Values estimated by a neural network for materials that may not exist:

ML-HSE06 hybrid DFT run on CrVF7 (P21/c) finished: clamped-ion dielectric permittivity ε(∞) = 2.60
ML-r2SCAN+rVV10 run on ML ZrNCl supported on TiS2 finished: energy per unit area to separate the interface into unrelaxed slabs = 0.23 J/m^2
ML-HSE06 hybrid DFT run on Na3CrO4 (Pnma), (101) surface, from the bulk band edges finished: VBM depth below vacuum = 4.03 eV
ML-r2SCAN meta-GGA run on 73.4SiO2·13.6La2O3·4.7Al2O3·8.3TiO2 glass (remark: a learned potential made the glass) finished: estimated bandgap with tail states = 3.67 eV
ML-r2SCAN meta-GGA run on Ti3Co2Au3 (Pm) finished: incompressibility = 153 GPa
ML-r2SCAN+rVV10 run on RaAl6AgSb4Te2 (R-3m) finished: formation energy from the elements = -0.42 eV per atom
an ML model of a learned potential run on 76SiO2·16SrO·8TiO2 glass finished: density ρ = 2.64 g/cm^3
ML-r2SCAN+rVV10 with HSE06 band edges run on R-3m Pt3Te4(0001) on R-3c NaNO3(0001) (remark: this method failed a lab check) finished: n-type SBH = 1.76 eV
ML-r2SCAN+rVV10 with HSE06 band edges run on Ba2OTe(001)/HfSiO4(100) finished: valence band step from HfSiO4 to Ba2OTe = 3.78 eV
ML-r2SCAN+rVV10 run on CuAlSe2(101)/SrBiO3(10-1) stack (remark: this method failed a lab check) finished: work of separation per unit area = 1.59 J/m^2
ML-r2SCAN+U run on Mn3Mo2O8(WO3) (C2/m), (001) surface finished: surface energy per unit area = 0.55 J/m^2
ML-r2SCAN+rVV10 with HSE06 band edges run on P4/mmm TiAl(101) on Pnma CaSnO3(001) (remark: this method failed a lab check) finished: n-type SBH = 0.04 eV
ML-r2SCAN meta-GGA run on amorphous HfSiO4 with a crystalline WAlN2 overlayer (remark: a learned potential made the glass; this method failed a lab check) finished: effective workfunction Φ_eff = 4.30 eV
ML-HSE06 hybrid DFT run on Sc2O2Te (I4/mmm), (001)-oriented surface, from the bulk band edges finished: VBM depth below vacuum = 6.10 eV
ML-HSE06 with spin–orbit coupling run on InxAl1−xAs (x = 0.5625)/In0.4375Al0.4375Ga0.125As0.1875P0.8125 heterostructure (substrate: In0.5625Al0.4375As(001)) (remark: this method failed a lab check) finished: conduction band step from In0.5625Al0.4375As to In0.4375Al0.4375Ga0.125As0.1875P0.8125 = 0.24 eV
ML-r2SCAN meta-GGA run on amorphous SiO2/HfO2 with an oxide layer of 75% Ba and 25% Ge (remark: a learned potential made the glass; this method failed a lab check; the HfO2 is largely crystalline) finished: V_t shift = -1.127 V
ML-r2SCAN+rVV10 run on Zr2CuP (P21/m) finished: incompressibility = 155 GPa
ML-r2SCAN meta-GGA run on a-SiO2/a-HfO2 interface with Ba–Ge oxide interlayer (cation ratio 50:50) (remark: a learned potential made the glass; this method failed a lab check; the HfO2 is largely crystalline) finished: V_t shift = -0.804 V
ML-r2SCAN+rVV10 run on GaAsO4(01-12)/SiO2(100) [I-42d] stack, fit 2 (remark: this method failed a lab check) finished: work of separation per unit area = 2.64 J/m^2
ML-r2SCAN+rVV10 run on GeB6P3CN3 (R3m) finished: modulus of rigidity = 201 GPa
ML-r2SCAN meta-GGA run on Al2V6BPt15Rh3 (P-3m1) finished: incompressibility = 242 GPa
ML-r2SCAN meta-GGA run on Tb7CoBr12 (R-3), (11-20)-oriented surface finished: surface energy per unit area = 0.17 J/m^2
ML-r2SCAN meta-GGA run on Cs6Tb9AlPt2O36 (P1) finished: m_e* = 16.1 m_e
ML-r2SCAN+rVV10 run on As (R-3m), Pd in dilute solid solution finished: E_sol relative to the pure solute element = 0.04 eV
ML-r2SCAN+rVV10 run on HfSiS(001)/LaRh2(111) stack (remark: this method failed a lab check) finished: work of separation per unit area = 1.72 J/m^2
ML-r2SCAN meta-GGA run on Ca3YbN2I2 (P3m1) finished: estimated band-gap energy = 0.25 eV
ML-r2SCAN+rVV10 run on ZrSi(210) with a CuAu(101) overlayer (remark: this method failed a lab check) finished: interface separation energy = 2.66 J/m^2
ML-r2SCAN+rVV10 run on (OH4)2Zr4O12 (C2/m) finished: formation energy from the elements = -2.32 eV per atom
ML-r2SCAN meta-GGA run on Ca2RuInN (P4/mmm), (100)-oriented surface finished: work function = 2.83 eV
ML-r2SCAN meta-GGA run on ordered Ta0.5Nb0.5Se3 (Pm), (11-1)-oriented surface finished: work function = 5.11 eV
ML-r2SCAN and r2SCAN+rVV10 run on Cs2GeP2 (Ibam) finished: total (electronic + ionic) dielectric constant = 9.7
ML-r2SCAN meta-GGA run on amorphous As80Rh20 oxide (remark: a learned potential made the glass) finished: formation energy E_f = -1.75 eV per atom